Surrogate-model predictions

compound & symmetry & case & functional & binding energy (positive if they attract) (Ta_Hf(-1) + Mn_i(-1) → Ta_Hf–Mn_i(-2)) [eV] \\
\hline
monoclinic HfO2 & P21/c & Ta on Hf's site next to interstitial Mn & estimated hybrid DFT (HSE06) & 0.33 \\